Predictions of a model fitted to DFT (not calculations).

ML-r²SCAN+rVV10 with HSE06 band edges run on Cmc21 HfGeTe4 (010) on top of Pm-3m SrTiO3 (100) finished: VBO (HfGeTe4 − SrTiO3) = 2.1 eV
ML-r²SCAN+rVV10 with HSE06 band edges run on P63mc MgTe (11-20) on top of I-42m Cu2WS4 (001) finished: VBO (MgTe − Cu2WS4) = 0.7 eV
ML-r²SCAN+rVV10 with HSE06 band edges run on Fm-3m SrCl2 (111) on top of R-3m Bi2Te2S (0001) finished: VBO (SrCl2 − Bi2Te2S) = -2.7 eV
ML-r²SCAN+rVV10 with HSE06 band edges run on C2/m As2Te3(001) on P3121 BaZnO2(0001) finished: VBO (As2Te3 − BaZnO2) = 1.7 eV
ML-r²SCAN+rVV10 with HSE06 band edges run on I-42d MgGeP2(100) on P4/n SrBr2(001) finished: VBO (MgGeP2 − SrBr2) = 2.2 eV
ML-r²SCAN+rVV10 with HSE06 band edges run on F-43m InP(100) on Ibam Ba2ZnBi2(110) finished: VBO (InP − Ba2ZnBi2) = -1.1 eV
ML-r²SCAN+rVV10 with HSE06 band edges run on F-43m AlSb (110) on top of P6322 BaAl2O4 (0001) finished: VBO (AlSb − BaAl2O4) = 3.6 eV
ML-r²SCAN+rVV10 with HSE06 band edges run on Fd-3m Ca2Ta2O7 (100) on top of I-43d Sc4C3 (100) finished: VBO (Ca2Ta2O7 − Sc4C3) = -2.9 eV
ML-r²SCAN+rVV10 with HSE06 band edges run on Cmcm CaSO4 (100) on top of Fm-3m Rb2S (111) finished: VBO (CaSO4 − Rb2S) = -4.7 eV
ML-r²SCAN+rVV10 with HSE06 band edges run on P21/c SrNb2O6(101) on P-3m1 CaMg2As2(0001) finished: VBO (SrNb2O6 − CaMg2As2) = -4.0 eV
ML-r²SCAN+rVV10 with HSE06 band edges run on I-42d ZnSiAs2(101) on P63/mmc Na3P(0001) finished: VBO (ZnSiAs2 − Na3P) = -0.1 eV
ML-r²SCAN+rVV10 with HSE06 band edges run on Pnma BaI2 (100) on top of P63/mmc WS2 (0001) finished: VBO (BaI2 − WS2) = -1.4 eV
ML-r²SCAN+rVV10 with HSE06 band edges run on P21/m ZrSe3 (001) on top of P31c Si3N4 (10-10) finished: VBO (ZrSe3 − Si3N4) = 0.3 eV
ML-r²SCAN+rVV10 with HSE06 band edges run on P21/c Ca3WO6 (10-1) on top of F-43m GaSb (110) finished: VBO (Ca3WO6 − GaSb) = -3.8 eV
ML-r²SCAN+rVV10 with HSE06 band edges run on I-42d CuAlSe2(110) on Fd-3m MgAl2O4(110) finished: VBO (CuAlSe2 − MgAl2O4) = 3.4 eV
ML-r²SCAN+rVV10 with HSE06 band edges run on Fm-3m KBr (100) on top of C2/c BiVO4 (010) finished: VBO (KBr − BiVO4) = 0.2 eV